README: all listed values are machine-learned estimates of what the stated method would give and should not be cited as calculations or measurements. Some random noise has been added.

Result for α-cristobalite-type SiO2(101) covered first with B impurities at 4.9e14 cm⁻² and then with Ag(111) (remark: this method failed a lab check: a work of adhesion's change between two substrates), ML-predicted r2SCAN+rVV10 level, relaxed interfacial work of separation: 0.2 J/m².
When the Fe(110)/SrF2(111) (fluorite structure) interface with S at 2.3 atoms per nm² (remark: not checked against measurements) is treated with ML-predicted r2SCAN, the work of separation after relaxation is about 0.16 J/m2.
The value we adopt for the ML-predicted r2SCAN+rVV10 relaxed interfacial work of separation of Al(111) on B-ended ZrB2(0001) (aluminium diboride structure) with 1.2e15 C atoms per square centimetre trapped beneath the film (remark: this method has passed no lab check, and failed one on pairs that react) is about 2.4 J/m².
With exchange and correlation described by ML-predicted r2SCAN, the work of separation (relaxed separated slabs minus the joined interface, per unit area, with the impurity on its preferred side) for an overlayer of Ag(111) on VN(001) (rock salt structure) with 1.00 ML of C at the buried interface (remark: not checked against measurements) is 0.3 J/m².
Checked the ML-predicted r2SCAN separation energy per unit area (after relaxation, impurity kept on the side that minimizes the energy) for the W(110)/Ti5Si3(10-10) (Mn5Si3 structure) interface after the addition of 0.86 ML of Cl (remark: not checked against measurements) and got 2.08 J/m².
